# Values estimated by a neural network for known or invented materials (not first-principles results)

BiCu3Mg2O6 (R-3c); ML-r²SCAN; ε∞: 6.02